According to ML-r2SCAN+rVV10 with HSE06 band edges, Pb (001) on a CaCO3 (10−14) substrate has an electron barrier height of 3.50 eV.
At the ML-r2SCAN+rVV10 with HSE06 band edges level, Al3Sc(111) on Mg-ended KMgF3(001) (cubic perovskite structure) shows an electron barrier height of 3.83 eV.
According to ML-r2SCAN+rVV10 with HSE06 band edges, Sc (0001) on a CaWO4 (001) substrate has an electron barrier height of 0.90 eV.
At the ML-r2SCAN+rVV10 with HSE06 band edges level, Ta (110) on a B2O3 (01−11) substrate shows an electron barrier height of 3.28 eV.
At the ML-r2SCAN+rVV10 with HSE06 band edges level, TiAl(101) on ZnWO4(010) (wolframite structure) shows an electron barrier height of 0.35 eV.
At the ML-r2SCAN+rVV10 with HSE06 band edges level, V(110) on PbF2(110) (fluorite structure) shows an electron barrier height of 2.11 eV.
At the ML-r2SCAN+rVV10 with HSE06 band edges level, Cu (111) on a HfGeO4 (112) substrate shows an electron barrier height of 2.96 eV.
At the ML-r2SCAN+rVV10 with HSE06 band edges level, Zn(0001) on Ta2O5(111) (B-type pentoxide structure) shows an electron barrier height of 0.82 eV.
According to ML-r2SCAN+rVV10 with HSE06 band edges, Ta (110) on a CaSnO3 (001) substrate has an electron barrier height of 0.15 eV.
At the ML-r2SCAN+rVV10 with HSE06 band edges level, Bi (0001) on a KCl (110) substrate shows an electron barrier height of 3.19 eV.
At the ML-r2SCAN+rVV10 with HSE06 band edges level, Ta(110) on BiOCl(001) (matlockite structure) shows an electron barrier height of -0.10 eV.
According to ML-r2SCAN+rVV10 with HSE06 band edges, Pt3Sn (111) on a NaCl (110) substrate has an electron barrier height of 3.39 eV.
At the ML-r2SCAN+rVV10 with HSE06 band edges level, Pd(111) on MgF2(101) (rutile structure) shows an electron barrier height of 3.94 eV.
According to ML-r2SCAN+rVV10 with HSE06 band edges, Ba (110) on a ZnAl2O4 (001) substrate has an electron barrier height of 1.03 eV.
At the ML-r2SCAN+rVV10 with HSE06 band edges level, Co (0001) on a ZnF2 (110) substrate shows an electron barrier height of 1.70 eV.
According to ML-r2SCAN+rVV10 with HSE06 band edges, Ce (111) on a ThO2 (110) substrate has an electron barrier height of 1.70 eV.
At the ML-r2SCAN+rVV10 with HSE06 band edges level, Co(0001) on HfO2(110) (polar orthorhombic hafnia structure) shows an electron barrier height of 2.76 eV.
At the ML-r2SCAN+rVV10 with HSE06 band edges level, La (001) on a MgF2 (100) substrate shows an electron barrier height of 1.57 eV.
At the ML-r2SCAN+rVV10 with HSE06 band edges level, Ba(110) on SnO2(100) (rutile structure) shows an electron barrier height of -0.74 eV.
At the ML-r2SCAN+rVV10 with HSE06 band edges level, Pd (001) on a MgWO4 (−111) substrate shows an electron barrier height of 1.28 eV.
According to ML-r2SCAN+rVV10 with HSE06 band edges, Sn (100) on a rutile-structured GeO2 (101) substrate has an electron barrier height of 0.61 eV.
At the ML-r2SCAN+rVV10 with HSE06 band edges level, Pd(111) on LiGaO2(100) (β-NaFeO2 structure) shows an electron barrier height of 2.28 eV.
According to ML-r2SCAN+rVV10 with HSE06 band edges, Li (110) on a KMgF3 (110) substrate has an electron barrier height of 1.92 eV.
According to ML-r2SCAN+rVV10 with HSE06 band edges, Cu (111) on a CeO2 (110) substrate has an electron barrier height of 0.94 eV.
At the ML-r2SCAN+rVV10 with HSE06 band edges level, Al (111) on a Sr-terminated SrHfO3 (010) substrate shows an electron barrier height of 1.41 eV.
At the ML-r2SCAN+rVV10 with HSE06 band edges level, W(110) on ScPO4(100) (zircon structure) shows an electron barrier height of 2.06 eV.
At the ML-r2SCAN+rVV10 with HSE06 band edges level, Pb (111) on a LaOCl (001) substrate shows an electron barrier height of 1.47 eV.
At the ML-r2SCAN+rVV10 with HSE06 band edges level, Ni (001) on a LaPO4 (010) substrate shows an electron barrier height of 3.55 eV.
According to ML-r2SCAN+rVV10 with HSE06 band edges, Os(0001) on Ta3N5(110) (pseudobrookite structure) has an electron barrier height of 0.62 eV.
According to ML-r2SCAN+rVV10 with HSE06 band edges, Cu (001) on a NaF (110) substrate has an electron barrier height of 3.41 eV.
According to ML-r2SCAN+rVV10 with HSE06 band edges, Ga (010) on a LaGaO3 (010) substrate has an electron barrier height of 2.32 eV.
According to ML-r2SCAN+rVV10 with HSE06 band edges, Ir (111) on an YTaO4 (010) substrate has an electron barrier height of 1.60 eV.